Estimated by a model fitted to DFT

compound & functional & remark & work of separation [J m⁻²] \\
\hline
film of AgBr(100) (Fm-3m) on AlInAs$_{2}$(001) (P-4m2) [zincblende (100)] & ML-estimated r²SCAN+rVV10 & - & 0.95 \\
Cmce Ga(001) on Fm-3m InTe(100) & ML-estimated r²SCAN+rVV10 & - & 0.74 \\
film of PbTiO$_{3}$(100) (P4mm) on CsPbBr$_{3}$(010) (Pnma) & ML-estimated r²SCAN+rVV10 & - & 0.99 \\
film of ScSe(100) (Fm-3m) on HfW$_{2}$(111) (Fd-3m) & ML-estimated r²SCAN+rVV10 & - & 2.34 \\
Fm-3m YH2(111) on Pm-3m NdZn(110) & ML-estimated r²SCAN+rVV10 & - & 1.46 \\
film of CuAl$_{2}$(110) (I4/mcm) on TiSi$_{2}$(001) (Fddd) & ML-estimated r²SCAN+rVV10 & - & 3.02 \\
film of TbHg(100) (Pm-3m) on NiSb(10-10) (P6$_{3}$/mmc) & ML-estimated r²SCAN+rVV10 & - & 2.68 \\
film of VTc(111) (Pm-3m) on SiO$_{2}$(100) (P4$_{3}$2$_{1}$2) & ML-estimated r²SCAN+rVV10 & this method failed a lab check: work of separation & 3.34 \\
film of Os(0001) (P6$_{3}$/mmc) on YB$_{6}$(111) (Pm-3m) & ML-estimated r²SCAN+rVV10 & - & 3.66 \\
Pnnm RuAs2(010) on P63mc AlN(0001)A & ML-estimated r²SCAN+rVV10 & - & 2.37 \\
P3121 IrGe4(0001) on 4H SiC(0001)A & ML-estimated r²SCAN+rVV10 & this method failed a lab check: work of separation & 4.21 \\
film of TaN(10-11) (P-62m) on ZrSi$_{2}$(001) (Cmcm) & ML-estimated r²SCAN+rVV10 & - & 2.86 \\
film of NbRu(101) (P4/mmm) on LaMg$_{3}$(111) (Fm-3m) & ML-estimated r²SCAN+rVV10 & - & 2.91 \\
film of Sr$_{2}$Nb$_{5}$O$_{9}$(001) (P4/mmm) on LaSb(100) (Fm-3m) & ML-estimated r²SCAN+rVV10 & - & 0.87 \\
film of LaSn$_{3}$(100) (Pm-3m) on TmIn$_{3}$(110) (Pm-3m) & ML-estimated r²SCAN+rVV10 & - & 1.65 \\
film of InTe(110) (Fm-3m) on LiI(110) (Fm-3m) & ML-estimated r²SCAN+rVV10 & this method failed a lab check: work of separation & 0.56 \\